Task: estimate the ML-r2SCAN+rVV10 with HSE06 band edges result for P42/mnm MgF2(101) on P61 In2Se3(10-10).
Answer: valence offset (film less substrate) -4.57 eV

Task: estimate the ML-r2SCAN with HSE06 band edges result for AlN(10-10) covered by Pd3B (remark: this method failed a lab check).
Answer: electron barrier 2.82 eV

Task: estimate the ML-r2SCAN meta-GGA result for Pm2Ni7RuRh (Pc).
Answer: formation energy -0.23 eV/atom

Task: estimate the ML-r2SCAN+rVV10 result for Im-3 IrP3(110) on Fm-3m CaF2(110), fit 2 (remark: this method failed a lab check).
Answer: work of separation 0.73 J/m²

Q: What does ML-r2SCAN+U+rVV10 give for CsCdBr3 (Pm)?
A: The formation energy is -1.46 eV/atom.

Q: What does ML-r2SCAN+U give for Cu5Cr2O2(PO4)4 (C2/m)?
A: The hole mass is 7.2 m_e.

Q: What does ML-r2SCAN meta-GGA give for a neutral vacant Ni site in FeNi3 (Pmmm) (Ni-rich)?
A: The formation energy is 1.68 eV.

Task: estimate the ML-r2SCAN and r2SCAN+rVV10 result for Ba2ZnAs2 (Ibam).
Answer: electronic permittivity 9.0

Q: What does ML-r2SCAN+rVV10 give for amorphous Ge14In5Se81 (remark: a learned potential made the glass)?
A: The Young's modulus is 14.4 GPa.

Task: estimate the ML-r2SCAN meta-GGA result for Pb in the Ir matrix (T = 550 K).
Answer: free energy of segregation to grain boundaries -1.32 eV

Q: What does ML-r2SCAN meta-GGA give for a single Mn ↔ Ba site swap in BaMn3(P2O7)2 (P21/c) (charge: 0)?
A: The energy to exchange two nearby atoms is 2.18 eV.

Task: estimate the ML-r2SCAN meta-GGA result for Ba2Ti11SnO26 (I4/mmm).
Answer: bulk modulus 180 GPa

Task: estimate the ML-r2SCAN+rVV10 result for amorphous lanthanum barium hafnium oxide (Ba/(La+Ba+Hf) = 0.24, Hf/(La+Ba+Hf) = 0.09) (remark: a learned potential made the glass).
Answer: Young's modulus 65 GPa

Task: estimate the ML-r2SCAN meta-GGA result for Y2Ga4Ni2PtRh (P1).
Answer: plasma frequency 4.02 eV

Q: What does ML-HSE06 + SOC give for the junction between In0.25Ga0.75As0.875Sb0.125 and Ga0.25In0.75As (substrate: InP(110)) (remark: this method failed a lab check)?
A: The hole barrier from the first layer into the second is 0.08 eV.

Q: What does ML-r2SCAN meta-GGA give for AlGa7Pb20 (Cmcm)?
A: The formation energy is 0.09 eV/atom.